Estimates, from a fitted model

Columns: ML-estimated forbidden gap [eV]; ML-estimated volume per atom [Å³]; ML-estimated enthalpy of formation from the elements [eV/atom]; ML-estimated Debye temperature θ_D [kelvin]
InAs₀.₆₁Sb₀.₃₉ (F4̄3m, No. 216): 0.14, 30, -0.22, 230
NaAl₃As₂Se₂: 2.4, 24, -0.89, 270
CdGe0.95Sn0.05P2: 1.7, 22, -0.17, 340
Al₂Ag₂SeO₃: 2.3, 14.3, -1.89, 310
MoSnO₃: 1.2, 14.1, -1.77, 310
Ga0.95Al0.05N: 3.4, 11.5, -0.77, 630
KMg₂Te₄In (I4̄2m, No. 121): 1.9, 33, -0.89, 160
KAuN3.8F0.2O12: 3.0, 14.2, -0.44, 210
KSr2As3O9: 4.6, 15.7, -2.22, 350
AgBiMnSe₃: 0.65, 24, -0.46, 170
Si₃Bi₂O₉: 4.7, 13.8, -2.48, 390
SrCu₂Ge₀.₁Sn₀.₉Se₄: 1.6, 25, -0.81, 220
OsCl₁.₆Br₀.₄O: 0.9, 19.5, -0.76, 190
Ta₂Cu₃O₈: 2.5, 11.9, -2.01, 350
CaSc₂Se₄: 1.8, 24, -1.99, 280
Na₀.₇₁Mg₂.₀₅In₄.₆₂Si₁.₁₆Fe₀.₂₀₈Mn₀.₀₅₂O₁₂: 3.6, 11.9, -2.35, 460
K3Ga2As3: 1.2, 29, -0.55, 210
K₇Li₃TlN₃Cl₂₂: 2.7, 26, -1.32, 180
ClSnSb: 1.4, 29, -0.57, 190
MnCo1.92Ni0.08O4: 1.5, 10.1, -1.60, 490
Al₄GeC₄: 2.3, 11.7, -0.15, 720
CsMnSbSe₃: 1.4, 32, -0.78, 140
CoOBr: 2.5, 17.7, -0.91, 220
CeSe₀.₀₆O₁.₉₄: 3.2, 13.6, -3.67, 440
Na2In2SiTe6: 1.8, 34, -0.55, 140
Cu₀.₇₅Ag₀.₂In₀.₈Ga₀.₂Te₂ (I4̄2d, No. 122): 1.0, 30, -0.32, 190
LuCoTe₃ (R3̄, No. 148): 0.12, 25, -0.77, 190
Al₀.₀₅In₀.₉₅P: 1.5, 25, -0.36, 310
SbInS₃: 1.7, 23, -0.50, 220
Rb₂VCu₂S₄: 1.8, 23, -1.02, 240
Zn₀.₃Hg₀.₇Cr₂Se₄: 0.8, 22, -0.65, 220
BeIn₇Ag₃As₄S₇: 1.1, 24, -0.48, 230